These calculated values have been blurred a little, so none is exact

## wurtzite AlN (P63mc), nearest-neighbor pair of a gallium atom occupying an aluminum site and calcium substituting for aluminum
approximate HSE06 results
thermodynamic charge transition level (0/-1) from the valence band: 0.49 eV

## monoclinic HfO2 (P21/c), Ca-on-Hf substitution adjacent to interstitial Li
approximate HSE06 results
remark: at or just beyond a band edge in HSE06
(-1/-2) level measured from the valence band maximum: 5.38 eV